Estimates from a network trained on simulations for materials that may not exist (not first-principles results):

ML-HSE06+SOC run on junction between In0.3125Al0.5Ga0.1875As and indium arsenide (substrate: InP(001)) (remark: this method failed a lab check) finished: ΔE_v (In0.3125Al0.5Ga0.1875As relative to InAs) = -0.3 eV
ML-HSE06+SOC run on junction between Ga0.5In0.5P and Al0.25In0.75P (substrate: GaAs(001)) (remark: this method failed a lab check) finished: ΔE_v (In0.5Ga0.5P relative to In0.75Al0.25P) = 0.0 eV
ML-HSE06+SOC run on junction between Ga0.5625In0.4375As and GaP0.0625As0.9375 (substrate: GaAs(110)) (remark: this method failed a lab check) finished: ΔE_v (In0.4375Ga0.5625As relative to GaAs0.9375P0.0625) = 0.2 eV
ML-HSE06+SOC run on junction between GaP0.3125As0.6875 and GaP0.5625As0.4375 (substrate: GaAs(001)) (remark: this method failed a lab check) finished: ΔE_v (GaAs0.6875P0.3125 relative to GaAs0.4375P0.5625) = 0.1 eV
ML-HSE06+SOC run on GaSb/In0.1875Al0.6875Ga0.125As on GaAs(001) (remark: this method failed a lab check) finished: ΔE_v (GaSb relative to In0.1875Al0.6875Ga0.125As) = 1.5 eV
ML-HSE06+SOC run on junction between GaSb0.8125As0.1875 and Al0.8125In0.1875As (substrate: AlAs(001)) (remark: this method failed a lab check) finished: ΔE_v (GaAs0.1875Sb0.8125 relative to In0.1875Al0.8125As) = 1.4 eV
ML-HSE06+SOC run on junction between Al0.5625In0.4375As and Ga0.1875In0.8125P (substrate: InP(001)) (remark: this method failed a lab check) finished: ΔE_v (In0.4375Al0.5625As relative to In0.8125Ga0.1875P) = 0.1 eV
ML-HSE06+SOC run on junction between Ga0.625In0.375As and Zn0.25Cd0.125Mg0.625Se (substrate: InP(001)) (remark: this method failed a lab check) finished: ΔE_v (In0.375Ga0.625As relative to Zn0.25Cd0.125Mg0.625Se) = 1.5 eV
ML-HSE06+SOC run on junction between indium arsenide and Al0.875Ga0.125As0.0625Sb0.9375 (substrate: InAs0.8Sb0.2(001)) (remark: this method failed a lab check) finished: ΔE_v (InAs relative to Al0.875Ga0.125As0.0625Sb0.9375) = -0.2 eV
ML-HSE06+SOC run on Al0.5Ga0.5N/In0.375Ga0.625N on GaN(0001) (remark: this method failed a lab check) finished: ΔE_v (Al0.5Ga0.5N relative to In0.375Ga0.625N) = -0.7 eV
ML-HSE06+SOC run on Hg0.125Zn0.5Cd0.375S/In0.5Ga0.5As on GaAs0.875P0.125(110) (remark: this method failed a lab check) finished: ΔE_v (Hg0.125Zn0.5Cd0.375S relative to In0.5Ga0.5As) = -1.6 eV
ML-HSE06+SOC run on junction between Hg0.3125Mg0.6875Se0.75Te0.25 and Mg0.4375Hg0.5625Te (substrate: CdTe(001)) (remark: this method failed a lab check) finished: ΔE_v (Hg0.3125Mg0.6875Se0.75Te0.25 relative to Hg0.5625Mg0.4375Te) = -0.4 eV
ML-HSE06+SOC run on junction between AlSb0.125As0.875 and Al0.6875Ga0.3125P (substrate: In0.125Al0.875As(001)) (remark: this method failed a lab check) finished: ΔE_v (AlAs0.875Sb0.125 relative to Ga0.3125Al0.6875P) = 0.3 eV
ML-HSE06+SOC run on junction between Al0.1875In0.8125P and In0.25Al0.75As0.5Sb0.5 (substrate: GaAs(001)) (remark: this method failed a lab check) finished: ΔE_v (In0.8125Al0.1875P relative to In0.25Al0.75As0.5Sb0.5) = -0.9 eV
ML-HSE06+SOC run on junction between In0.5Al0.375Ga0.125As and gallium antimonide (substrate: Al0.9375Ga0.0625Sb(001)) (remark: this method failed a lab check) finished: ΔE_v (In0.5Al0.375Ga0.125As relative to GaSb) = -0.6 eV
ML-HSE06+SOC run on Al0.1875Ga0.8125As/Al0.5625Ga0.4375As0.6875P0.3125 on In0.3125Ga0.6875As(001) (remark: this method failed a lab check) finished: ΔE_v (Al0.1875Ga0.8125As relative to Al0.5625Ga0.4375As0.6875P0.3125) = 0.3 eV